1. Hf3PtY (Cmcm), (023) surface: ML-r2SCAN surface energy 1.68 J m⁻²
2. GeAsS<sub>3</sub>F(10-1) surface (C2/m): ML-r²SCAN+rVV10 valence band maximum below the vacuum level 6.58 eV